Neither calculated nor measured, every value below is a machine-learned model's estimate of what the named method would find. Some random noise has been added.

For a Ti interstitial paired with substitutional Ru in diamond-cubic Ge, the binding energy (positive if they attract) (between neutral defects) at the surrogate HSE06 level of theory is 1.50 eV.
At the surrogate r2SCAN level, the minimum segregation energy (interface minus semiconductor interior, at the most favourable site) for an extra Na atom between lattice sites at the boundary between Si(100) and a film of Y$_{0.6}$B$_{0.4}$O$_{1.5}$ (remark: an idealized interface; a learned potential made the glass) is about -3.02 eV.
Our surrogate r2SCAN estimate of the work of separation after relaxation for the Ta(110)/MgO(110) interface with 10.3 atoms of S per square nanometre (remark: not checked against measurements) is 0.66 J m⁻².
The relaxed interfacial work of separation obtained with surrogate r2SCAN for the interface between Mg(0001) and TiB(101) containing 0.85 ML of F (remark: not checked against measurements) is about 2.2 J m⁻².
The surrogate HSE06 stepwise interstitial binding energy for Cu at an interstitial site trapped by a single Zn2V defect in diamond-cubic Ge (remark: all defects neutral) is about 2.6 eV.
Our surrogate HSE06 estimate of the Eb (energy released on pairing) for neutral pair from neutral constituents for bromine replacing tellurium next to copper replacing zinc in zinc telluride (ZnTe) is 1.95 eV.
[surrogate r2SCAN] The interfacial dopant segregation energy for Ge at a site normally held by Si located at the Si(111)/BeAu (relaxed from COD 1510595) boundary (remark: an idealized interface) is -0.3 eV.
